Estimates, from a fitted model

Each compound, then its ML-estimated band-gap energy [electron volts]
MgFe4CoO8: 1.7
Lu4Sn3O12: 4.8
Cs2Cu2As2Se5: 1.4
Li0.5Zn0.14Ge1.5Ga0.86N3: 3.5
LiIn1.98Ga0.02CuSe4: 1.5
Cs2Zn3S4: 4.0
K2CdTe2: 2.6
Si0.05Sn0.95Se: 0.9
Na2Ni2Ga0.8Al11.2O21: 4.6
BaLi2SiS4: 4.2
AgInGeSe4 [I-42d, tetragonal]: 1.7
Zn0.852Hg0.15Te0.97Sb0.028 [F-43m]: 1.4
Tb2Mn3SnO11: 1.8
CsSbHgS4: 2.4
Hf0.83Ge0.4Si0.6Te4: 0.63
Ag2In2Se6Ti: 1.1
Lu0.26Cr0.74VO4: 2.4
AgP0.26As0.74Se2: 1.5
CuIn0.86Al0.14Se2: 1.2
Mo0.82W0.18Se1.8S0.2: 1.6
SrHgGeO4: 3.3
Mn0.9Co0.1S2: 1.7
Te3Nb2H4C18O17: 2.3
RbSb3(SeO6)2: 3.8